Estimated by a model fitted to DFT

{"compound": "monoclinic HfO2", "space_group": "P21/c", "system": "Sn on Hf's site next to interstitial H", "method": "ML-predicted HSE06", "remark": "shallow levels aren't counted", "transition level ε(1+/1-) measured from the VBM [eV]": 3.9}
{"compound": "4H-SiC", "space_group": "P63mc", "system": "Li on Si's site next to P on C's site", "method": "ML-predicted HSE06", "remark": "shallow levels aren't counted", "transition level ε(0/1-) measured from the VBM [eV]": 1.06}
{"compound": "alpha-Al2O3", "system": "pair made of O-site F and Al-site As (FO–AsAl)", "method": "ML-predicted HSE06", "remark": "shallow levels aren't counted", "transition level ε(3+/2+) measured from the VBM [eV]": 3}